Surrogate-model predictions

Task: estimate the surrogate r²SCAN+rVV10 result for manganese phosphorus trisulfide (001) (C2/m) deposited on Cu2CdSiTe4(103) (I-42m).
Answer: ideal work of separation 0.2 J/m2

Q: What does surrogate r²SCAN+rVV10 give for magnesium stannide (111) (Fm-3m) deposited on lanthanum fluoride selenide (0001) (P6_3/mmc)?
A: The ideal work of separation is 0.9 J/m2.